Estimates for ideal, clean interfaces

Task: estimate the surrogate r2SCAN+rVV10 result for a CsCl-type YAg(111)/hexagonal HfB2(10-11) stack.
Answer: work of separation 2.78 J/m²

Task: estimate the surrogate r2SCAN+rVV10 result for a hexagonal WC(10-10)/hexagonal BaAg5(10-10) stack.
Answer: work of separation 2.22 J/m²

Task: estimate the surrogate r2SCAN+rVV10 result for a monoclinic TaSb2(20-1)/orthorhombic ScAlO3(100) stack (remark: this method failed a lab check: work of separation).
Answer: work of separation 0.73 J/m²

Task: estimate the surrogate r2SCAN+rVV10 result for a tetragonal Ta3B2(111)/monoclinic AlWO4(20-1) stack (remark: this method failed a lab check: work of separation).
Answer: work of separation 1.94 J/m²

Task: estimate the surrogate r2SCAN+rVV10 result for an orthorhombic Ag3Sn(001)/B32 LiGa(111) stack.
Answer: work of separation 1.21 J/m²

Q: What does surrogate r2SCAN+rVV10 give for a CsCl-type ErMg(111)/B2 TmTl(110) stack?
A: The work of separation is 2.07 J/m².

Task: estimate the surrogate r2SCAN+rVV10 result for a tetragonal MgAs4(101)/orthorhombic KCuO2(010) stack.
Answer: work of separation 0.76 J/m²

Q: What does surrogate r2SCAN+rVV10 give for a GdFeO3-type SrRuO3(010)/hexagonal Ti(10-10) stack?
A: The work of separation is 6.62 J/m².

Q: What does surrogate r2SCAN+rVV10 give for a cubic MgAg(110)/orthorhombic NiFe2O4(100) [spinel (110)] stack (remark: this method failed a lab check: work of separation)?
A: The work of separation is 2.05 J/m².

Q: What does surrogate r2SCAN+rVV10 give for a CsCl-type HoRh(111)/orthorhombic CaZrO3(010) stack (remark: this method failed a lab check: work of separation)?
A: The work of separation is 1.96 J/m².

Q: What does surrogate r2SCAN+rVV10 give for the Y(0001)/ZnO(10−10) interface (remark: this method failed a lab check: a work of adhesion's change between two substrates)?
A: The work of separation is 2.42 J/m².

Q: What does surrogate r2SCAN+rVV10 give for Pm-3m ScF3(110) on R-3m Ba3As2O8(01-12)?
A: The work of separation is 1.18 J/m².

Q: What does surrogate r2SCAN+rVV10 give for a cubic MgAu(111)/rhombohedral Ba2PCl(01-12) stack (remark: this method failed a lab check: work of separation)?
A: The work of separation is 1.03 J/m².

Task: estimate the surrogate r2SCAN+rVV10 result for a tetragonal PdHg(110)/tetragonal Nb5Te4(110) stack.
Answer: work of separation 1.01 J/m²

Q: What does surrogate r2SCAN+rVV10 give for a palmierite-type Ba3V2O8(0001)/trigonal HfS2(0001) stack?
A: The work of separation is 0.27 J/m².

Task: estimate the surrogate r2SCAN+rVV10 result for a cubic ZrIr3(100)/hexagonal Ru(0001) stack.
Answer: work of separation 5.35 J/m²